Output of a DFT surrogate for possibly hypothetical materials (not first-principles results).

Formula & Symmetry & Theory & Imaginary permittivity ε″ at 633 nm \\
\hline
Mg$_{2}$ZnInGe & P2$_{1}$/m & ML-r²SCAN & 33.3 \\
HfFe$_{4}$Zn & I4$_{1}$md & ML-r²SCAN & 22.1 \\
RbMnUS$_{3}$ & Cmcm & ML-r2SCAN+rVV10 & 2.5 \\
V$_{14}$Ga$_{3}$Pd$_{11}$Pt$_{8}$ & Pmmm & ML-r²SCAN & 28.9 \\
Am$_{2}$Mn$_{3}$Cu$_{9}$P$_{7}$ & P-6 & ML-r²SCAN & 19.3 \\
YAg$_{3}$P$_{2}$ & C2/m & ML-r²SCAN & 15.5 \\
Nb$_{2}$N (diniobium nitride) & Pnnm & ML-r²SCAN & 22.5 \\
V$_{3}$Co$_{3}$C$_{2}$ & R32 & ML-r²SCAN & 32.0 \\
LaSc$_{2}$Ta$_{2}$PtN$_{3}$ & C2 & ML-r²SCAN & 14.8 \\
V$_{4}$AlGeC$_{2}$ & P-6m2 & ML-r²SCAN & 17.7 \\
Rh2Zn6Ge3 & P-62m & ML-r²SCAN & 24.9 \\
LiErAl$_{3}$GaCo$_{4}$ & P-3m1 & ML-r²SCAN & 17.7 \\